According to ML-r2SCAN+rVV10, HfBi3 (space group P2_1/m, No. 11) has a universal anisotropy index of 1.90. At the ML-DFT-r2SCAN level, ZrIrGa5 (space group P4/mmm) shows a universal anisotropy index of 0.35. According to ML-r2SCAN+rVV10, Si4H6HgO6 (space group P-1, No. 2) has a universal anisotropy index of 5.1. According to ML-DFT-r2SCAN, TiGa4Co5 (space group P4/mmm, No. 123) has a universal anisotropy index of 0.56. At the ML-DFT-r2SCAN level, Pd3Ge (space group Pnma, No. 62) shows a universal anisotropy index of 0.75. At the ML-DFT-r2SCAN level, Y2Sc6In18Ga3Pt4 (space group P23, No. 195) shows a universal anisotropy index of 0.076. At the ML-DFT-r2SCAN level, Hf3NbSb2C2 (space group P3m1, No. 156) shows a universal anisotropy index of 1.83. At the ML-DFT-r2SCAN level, Mg3Zr2SnN6 (space group Pna2_1, No. 33) shows a universal anisotropy index of 0.245. At the ML-DFT-r2SCAN level, SrCa9YZn6Ir (space group Imm2, No. 44) shows a universal anisotropy index of 0.33. According to ML-DFT-r2SCAN, Sr9Cd3Si5O22 (space group Fm-3m) has a universal anisotropy index of 0.050. At the ML-DFT-r2SCAN level, ZnPt9In2 (space group P4/mmm, No. 123) shows a universal anisotropy index of 0.37. According to ML-r2SCAN+rVV10, Na2SrHg2S4 (space group P-1, No. 2) has a universal anisotropy index of 1.20. According to ML-DFT-r2SCAN, ScIn7Au18 (space group P-43m, No. 215) has a universal anisotropy index of 0.47. According to ML-DFT-r2SCAN, Al4Fe8AgPt3 (space group C2/m) has a universal anisotropy index of 2.9. At the ML-r2SCAN+U level, NiVO2(OH) (space group Cm, No. 8) shows a universal anisotropy index of 0.56. According to ML-DFT-r2SCAN, Be2Cu8Pt3Rh (space group Pm) has a universal anisotropy index of 0.91.